The numbers that follow are not calculations or measurements: all are machine-learned estimates of what the specified method would give. Some random noise has been added.

For Zr₂Si (relaxed from COD 2310931) on SiGe(001) with boron on the Si sublattice at the interface (remark: an idealized interface), ML-predicted r2SCAN gives the segregation energy (best interface site versus semiconductor bulk, negative values favour pile-up) as -0.7 eV.
Checked the ML-predicted HSE06 binding energy (positive if they attract) (between neutral defects) for a pair made of an Au atom occupying a Cu lattice site and the Cu vacancy in Cu2O (Pn-3m, no. 224) and got -0.2 eV.
Modelling Bi(0001) on NiSi(111) (MnP structure) with phosphorus at 0.86 monolayer coverage between them (remark: this method has passed no lab check, and failed one on pairs that react) with ML-predicted r2SCAN+rVV10, one finds that the separation energy per unit area (after relaxation, impurity kept on the side that minimizes the energy) is 0.7 J m⁻².
With exchange and correlation described by ML-predicted HSE06, the Eb (neutral defects, positive means attraction) for the chlorine–molybdenum complex (ClGe–MoGe) in diamond-cubic Ge (Fd-3m) is 1.52 eV.
Density functional theory with ML-predicted r2SCAN puts the interfacial work of separation for Hf-terminated SrHfO₃(101) (orthorhombic perovskite structure) covered first with 1.11 ML of boron and then with La(001) (remark: not checked against measurements) at 1.4 J m⁻².
Based on ML-predicted r2SCAN+rVV10, the relaxed separation work (lower of the values for leaving the impurity on the film or on the substrate) for the Ag(111)/B-terminated W₂B(001) (CuAl2 structure) interface after the addition of 7.6e14 atoms/cm² of carbon (remark: this method has passed no lab check, and failed one on pairs that react) is estimated at 1.64 J m⁻².
For Nb(110) bonded to Zr-terminated CaZrO₃(010) (orthorhombic perovskite structure) with 10.1 atoms of hydrogen per square nanometre in between (remark: not checked against measurements), we find the ML-predicted r2SCAN relaxed separation energy per unit area to be 1.1 J m⁻².
ML-predicted r2SCAN | one germanium atom in place of a host Si atom at an interface site in the Ti/Si(110) stack (remark: an idealized interface) | dopant segregation energy (best interface site relative to the semiconductor interior, negative if the interface is preferred) | about 0.03 eV
Next is a zirconium-on-germanium substitution next to a magnesium-on-germanium substitution (Zr_Ge–Mg_Ge) in tetragonal GeO2, where ML-predicted HSE06 puts the E_bind for neutral pair from neutral constituents (positive = bound) at 0.6 eV.
As for a complex of interstitial sulfur and a nitrogen substitutional on selenium in ZnSe, the pairing energy (neutral defects, > 0 is attractive) with ML-predicted HSE06 comes out at 2.1 eV.
ML-predicted HSE06 association energy (isolated defects minus complex) for neutral defects for the oxygen self-interstitial next to substitutional cobalt on the hafnium site in zircon-type hafnium(IV) silicate: about 1.2 eV.
As for the Rh(001)/TiO₂(110) (rutile structure) interface after the addition of sulfur at an areal density of 3.9 nm^-2 (remark: this method failed a lab check: a work of adhesion's change between two substrates), the work of adhesion (energy per area to part the interface into relaxed surfaces, leaving the impurity where the energy is lower) with ML-predicted r2SCAN+rVV10 comes out at 0.6 J m⁻².
